Approximate values: calculated results with some random noise added.

Within the approximate r²SCAN+rVV10 with HSE06 band edges approximation, the band offset VBM(HfS2) − VBM(PdS2) for PdS2 on HfS2 (remark: this method failed a lab check: barrier for holes) takes the value -1.00 eV.
Based on approximate r²SCAN+rVV10 with HSE06 band edges, the band offset CBM(ZnIn2Se4) − CBM(BaTiO3) for I-4 ZnIn2Se4(100) on R3m BaTiO3(11-20) is estimated at about -0.35 eV.
For the barrier height Φ_Bp for the TiIr/AlN(10-10) metal-semiconductor junction (remark: this method failed its lab check), the approximate r²SCAN with HSE06 band edges value is about 3.00 eV.
For HgI2 on GeI2 (remark: this method failed a lab check: barrier for holes), the approximate r²SCAN+rVV10 with HSE06 band edges band offset VBM(GeI2) − VBM(HgI2) is 0.27 eV.
The approximate r²SCAN+rVV10 with HSE06 band edges value of the barrier height Φ_Bn for monolayer SnO on Y(0001) (remark: this method failed a lab check: a barrier's change between two contacts, against spectra) is about 1.41 eV.
System: In0.375Al0.3125Ga0.3125As/In0.6875Al0.3125As0.6875P0.3125 grown on InP(001); functional: approximate HSE06+SOC; band offset VBM(In0.375Al0.3125Ga0.3125As) − VBM(In0.6875Al0.3125As0.6875P0.3125): 0.28 eV.
Modelling N_O-Mg_Zn in InGaZnO4 (No. 10, ordered alloy) with approximate HSE06 hybrid DFT, one finds that the metastable (2+/+) defect level below the bottom of the conduction band is 1.77 eV.
The approximate r2SCAN meta-GGA prediction for the free energy of solute segregation to grain boundaries of Hg in the Al matrix (T = 500 K) is about -0.2 eV.
What does approximate r2SCAN meta-GGA give for the impurity segregation energy (interface minus bulk Si0.75Ge0.25) of Te in place of Ge or Si at the interface of Si on Si0.75Ge0.25(001) (1.66×10¹⁴ per cm²) (remark: the alloy is an ordered stand-in)? -0.1 eV.
If you need the binding energy of the complex (neutral defects, positive if bound) for H_i-Sr_Hf in monoclinic HfO2 (No. 14) (remark: the host may rearrange around Sr_Hf(0)), approximate HSE06 hybrid DFT gives about 5.2 eV.
With the approximate r²SCAN+rVV10 with HSE06 band edges functional, the band offset CBM(HfZrO4) − CBM(C) for P-1 HfZrO4(001) [baddeleyite (001)]/Fd-3m C(100) works out to about -3.07 eV.
Next is S_O-Cu_Zn in zincite (ZnO) (remark: Cu_Zn–S_O(+4) may not be converged; Cu_Zn–S_O can rearrange into a lower defect), where approximate HSE06 hybrid DFT puts the metastable (4+/3+) defect level below the bottom of the conduction band at about 1.67 eV.
Method: approximate r²SCAN (Ansatz, on VASP's structure); property: segregation energy relative to the bulk; structure: In for Si in the film (site 1, with 4 Ti and 3 Si as neighbours) at a contact of amorphous Ti0.50Si0.50 on Si, sample 3; value: about -0.7 eV.
For Ga_Sn-Ga_Sn in rutile SnO2 (No. 136), approximate HSE06 hybrid DFT gives the binding energy of the complex (neutral defects, positive if bound) as 0.40 eV.
Question: For Cl on O's site next to Nb on Zr's site in monoclinic ZrO2 (P21/c), what is the binding energy of the complex (Cl_O⁰ + Nb_Zr⁻ → (Cl_O-Nb_Zr)⁻, positive if bound) in approximate r2SCAN meta-GGA? Answer: about 0.9 eV.
The approximate r2SCAN meta-GGA value of the mean segregation energy ΔE_seg per point defect for a Σ11(113) CSL boundary in Cu with C occupying interstice 1 in a 3-fold enlarged cell is about -0.65 eV.
The value we adopt for the approximate HSE06 hybrid DFT migration barrier along [0 1 0] of interstitial Ge diffusion in orthorhombic YF3 (No. 62, net charge +4) is 2.21 eV.
Approximate HSE06+SOC puts the band offset VBM(InP) − VBM(Hg0.375Zn0.625Se) for InP/HgxZn1−xSe (x = 0.375) grown on InP(110) at 0.12 eV.
